Estimates, from a fitted model

# ML-estimated highest phonon frequency ω_max [cm-1]; ML-estimated volume per atom [Å³/atom]; ML-estimated compression modulus [gigapascals]; ML-estimated Debye temperature [K]; ML-estimated enthalpy of formation ΔH_f [eV/atom]
C1 Hg1 Na4 O5 | 1410, 13.60, 44.0, 290, -1.57
Cu3 Ge1 Mn1 O6 Zn1 | 746, 11.95, 124, 369, -1.42
Cs2PdB1.94C0.06 | 1188, 28.7, 22.4, 152, -0.06
O4 Sb1 Sm1 | 749, 13.16, 157, 427, -2.66
CaSc2As2O7 (space group R32) | 837, 14.04, 80, 397, -2.77
Y5.52Ho0.48Al4Pt13 | 307, 18.27, 153, 263, -1.17
Cs3MnAgB6C14 | 1750, 14.70, 65, 366, -0.07
Ir0.9Nb0.1 | 210, 14.41, 330, 392, -0.24
CaCuSO | 609, 16.91, 65, 328, -1.68
Ba2 Ni1 Se6 Te1 | 254, 27.4, 38.1, 187, -1.04
C1 Ge1 O3 | 1463, 15.18, 14.4, 273, -1.41
Li3YV2As2O13 | 1006, 12.36, 65, 453, -2.37
Ag1 C2 P2 Rb1 | 1748, 27.9, 16.0, 167, 0.28
Br4 Zr1 | 287, 33.3, 10.6, 127, -1.58
H0.04Li0.96GaC4N4 | 2468, 19.55, 17.4, 187, 0.05
Ba2AlCr2H13 | 1821, 11.11, 34.4, 349, -0.28
Gd1 Si12 | 481, 18.63, 93, 497, -0.10
KHoO2 | 473, 15.94, 86, 400, -3.10
N4 Y5 | 472, 16.43, 137, 468, -1.71
Cd0.9Hg0.1S | 306, 25.1, 60, 207, -0.72
Zn2Si0.67Ge0.33O4 | 977, 12.53, 128, 422, -2.27
As4 In4 Te1 Zn1 | 233, 27.9, 56, 232, -0.33
C2 O6 Rb2 Sr1 (space group R-3m, #166) | 1414, 15.78, 38.9, 279, -2.23
Ba1 La2 Mn1 O5 | 659, 15.83, 105, 337, -3.21
Gd2 Hf2 O5 S2 | 633, 15.93, 134, 375, -3.44
In4AsP3 | 322, 25.9, 65, 285, -0.35
Au1 Cs1 Ta2 | 219, 27.2, 48.1, 146, 0.03
C1 Rb1 | 1822, 29.5, 17.0, 163, 0.00
Y0.85Er0.15As | 218, 24.1, 83, 334, -1.65
La1 S15 Sc1 Se3 Zn3 | 453, 24.2, 30.0, 249, -0.78
N2 Pt1 Rb2 (space group P-3m1, #164) | 1079, 23.3, 33.1, 185, -0.21
Ba3 Cl2 S5 W1 | 488, 27.8, 30.8, 198, -1.89